ZnHgNi2O4 in P-3m1, #164 was studied in ML-r2SCAN+U, where its modulus of rigidity (G) equals 33.2 GPa.

Within ML-r2SCAN+rVV10 with HSE06 band edges, Ag(111) on top of olivine-structured Mg2SiO4(100) is found to have an n-type SBH of 3.73 eV.

Substitutional aluminum on the tellurium site in In2TeO6 in P321, #150 was studied in ML-HSE06 (remark: further charges may be stable), where its acceptor ionization energy (0/-1) equals 1.00 eV.

Within ML-HSE06, a vacant bismuth site in Bi4NiS7 in C2/m, #12 (remark: further charges may be stable) is found to have a donor level (+1/0) above Ev of 0.52 eV.

Within ML-r²SCAN, ScGe2NbO8 in I-4m2, #119 is found to have an E_form of -2.55 eV atom⁻¹.

Within ML-r2SCAN+U+rVV10, RbMgMn2CrSnI12 in P312 is found to have a me* of 6.0 m_e.

Sc2Ga4Se3O7 in I4/m, #87 was studied in ML-r²SCAN, where its me* equals 0.46 m_e.

C29F4 in P-1, #2 was studied in ML-r²SCAN, where its predicted energy band gap equals 0.00 eV.